- monoclinic C7H14ClNO2 (010) surface (space group P21/m), from the bulk band edges: ML-HSE06 ionization potential 6.90 eV
- BiB4O6(OH)3 (space group P-1): ML-HSE06 estimated E_gap 5.88 eV
- amorphous silicon boron zirconium oxide (Si0.52B0.4Zr0.08O1.8): ML-r2SCAN (remark: a learned potential made the glass) static dielectric constant 4.30
- HfZr6BW2N9 (space group R3m), (0001) surface: ML-r2SCAN γ_surf 1.30 J m⁻²
- monoclinic NaAl2Ni4GeO12 (space group C2/c): ML-r2SCAN+U and HSE06 high-frequency dielectric constant ε_∞ 4.67
- monoclinic SrRhSb3 (space group C2/m): ML-r2SCAN Drude plasma energy ħΩ_p 2.87 eV
- MgTa2O4 (space group Fd-3m), (111) surface: ML-r2SCAN+U+rVV10 γ_surf 1.63 J m⁻²
- Al(001) on LiTaO3(10−10) (lithium niobate structure): ML-r2SCAN+rVV10 with HSE06 band edges Φ_Bn 0.65 eV
- monoclinic Cs5Ge2TeS6 (11-2) surface (space group C2/m): ML-r2SCAN ionization potential 3.55 eV
- LaZrPd2 (space group P4/mmm): ML-r2SCAN estimated E_gap 0.00 eV
- hexagonal BIr7 (space group P-6m2), Ir vacancy migration, path: the easiest: ML-r2SCAN on a learned potential's paths migration energy ΔE_m 2.24 eV
- LaScO3 (space group Cm), interstitial H: ML-DD-RSH-CAM (remark: further charges may be stable) trap level E_t − E_v (0/+) 4.61 eV
- monoclinic Sc3AsSe6 (space group C2/m), neutral Se vacancy (VSe), Se-rich: ML-r2SCAN formation energy 2.05 eV
- Si2SeS (space group P21/m), (10-1) surface: ML-r2SCAN OOH adsorption energy using the regularized-restored SCAN (r²SCAN) functional 3.67 eV
- Cd(NH2)Br (space group Pmma): ML-r2SCAN+rVV10 estimated E_gap 2.93 eV
- triclinic Ag3Cu3P2S8 (space group P1), La at the Ag position (LaAg): an ML model of the study of a defect (r2SCAN, against HSE06's band edges) (remark: further charges may be stable) defect formation enthalpy at mid-gap E_F under the growth conditions most favourable to the defect 3.07 eV
- amorphous Al12Te88: ML-r2SCAN with HSE06's shift (remark: a learned potential made the glass; this method failed a lab check) estimated E_g (Tauc) 0.61 eV
- 1L TiS3 in contact with Pb (111): ML-r2SCAN+rVV10 with HSE06 band edges (remark: this method failed a lab check) Φ_Bn 0.19 eV
- SiO2/HfO2 (amorphous, oxide dipole layer with Pm/Yb = 50/50): ML-r2SCAN (remark: a learned potential made the glass; this method failed a lab check; the HfO2 is largely crystalline) ΔVt -0.414 V
- tetragonal K2HgGeTe4 (space group I-42m): ML-HSE06 high-frequency dielectric constant ε_∞ 7.49
- a-Te-Se-Ga-Ge (31 at.% Se, 17 at.% Ga and 11 at.% Ge, balance Te): ML-r2SCAN (remark: a learned potential made the glass) static dielectric constant 18.9
- amorphous silicon magnesium boron oxide (Si0.87Mg0.07B0.06O1.9): ML-r2SCAN+rVV10 (remark: a learned potential made the glass) dens. 2.23 g cm⁻³
- monoclinic Tl2GdP2S7 (space group C2/m): ML-r2SCAN+rVV10, quasi-harmonic to first order direction-averaged linear expansion coefficient α_L(300 K) computed with the r2SCAN functional 18.0 10⁻⁶/K
- monoclinic TmHO (space group P21/c), Tm interstitial migration, ion charge: 2, path: the easiest: ML-r2SCAN on a learned potential's paths migration energy ΔE_m 1.67 eV